Estimates, from a fitted model

Answer: the room-temperature ML-estimated total thermal conductivity of TiRhSb is 7.3 W/(m K).
We note that Cs₁.₈Rb₀.₂TeMo₃O₁₂ has an ML-estimated band gap energy of 3.35 eV.